Formula, Symmetry, Functional, Transverse sound velocity [km/s]
AuC₂CuY, Cmc2₁, ML-DFT (r2SCAN), 2.53
CuGeS₇Y₃, P6₃, ML-DFT (r2SCAN), 2.79
Hf₂La₃N₂O₁₆P, Fdd2, ML-DFT (r2SCAN), 2.65
CaMnIn4, Cmcm, ML-DFT (r2SCAN), 1.97
Ni₂ScSi₂, I4/mmm, ML-DFT (r2SCAN), 3.62
Cs₇Zr, P-6m2, ML-DFT (r2SCAN), 1.160
HfMnO₁₂S₃, R3c, ML-r2SCAN+U, 2.62
Pt₂Si₂Tb, I4/mmm, ML-DFT (r2SCAN), 2.00
B₂SrV₂, Fddd, ML-DFT (r2SCAN), 3.91
MnPdRhSn, I-4m2, ML-DFT (r2SCAN), 2.34
Al₃Ca₃Zn, C2/m, ML-DFT (r2SCAN), 3.19
Co₆In₉Nb₂Sc, P4/mmm, ML-DFT (r2SCAN), 2.53
Y3Mg16Si7Se3, C2, ML-DFT (r2SCAN), 3.53
Ir₅Rh, Cmmm, ML-DFT (r2SCAN), 3.32
As₄Ni₅Sc, P4/mmm, ML-DFT (r2SCAN), 2.29
Cu₂FeMnO₁₀Y₄, Pmmm, ML-r2SCAN+U, 3.12
FeGaMnZn₃, P4/mmm, ML-DFT (r2SCAN), 2.65
Ba2CaO2F2, I4/mmm, ML-DFT (r2SCAN), 2.53
Ge₂RuScTm₃Y₂, Amm2, ML-DFT (r2SCAN), 2.41
Ca₂GaPt₁₀SbSi₂, P-4m2, ML-DFT (r2SCAN), 1.99
TaCoIrZn, F-43m, ML-DFT (r2SCAN), 2.39
F₅Zn₂, Ibam, ML-DFT (r2SCAN), 2.42
FeGa₂O₆Re, C2/c, ML-r2SCAN+U, 2.94
Cu₂Sc₃Zr, P4/mmm, ML-DFT (r2SCAN), 2.88